# Estimates from a network trained on simulations (not first-principles results)

crystal & space group & theory & mean electron mass [electron masses] \\
\hline
monoclinic K2CeI2Cl4 & C2/m, monoclinic & ML-r2SCAN+rVV10 & 48 \\
triclinic ordered Ra2OsI0.5Cl0.5O6 & P-1, triclinic & ML-DFT-r2SCAN & 7.1 \\
tetragonal Cs3FeI5 & I4/mcm, tetragonal & ML-r2SCAN+U+rVV10 & 20.4 \\
triclinic NaCa3H11Ir2 & P-1, triclinic & ML-DFT-r2SCAN & 0.88 \\
triclinic Sr3YMn2W2O12 & P1, triclinic & ML-r2SCAN+U & 3.4 \\
rhombohedral Cd2GeI6 & R-3m, rhombohedral & ML-r2SCAN+rVV10 & 0.46 \\
orthorhombic Rb2SrF3Cl & Immm, orthorhombic & ML-r2SCAN+rVV10 & 0.52 \\
monoclinic K2CeAcS4 & P2/m, monoclinic & ML-r2SCAN+rVV10 & 11.2 \\
monoclinic Sm3O3(PO4) & P21/c, monoclinic & ML-DFT-r2SCAN & 0.80 \\
triclinic S7H6RaF3N2O2 & P-1, triclinic & ML-r2SCAN+rVV10 & 6.6 \\
Rb2AgVS4 & Fddd & ML-r2SCAN+rVV10 & 4.7 \\
C14H12MnN2O6 & P21/c & ML-r2SCAN+rVV10 & 6.4 \\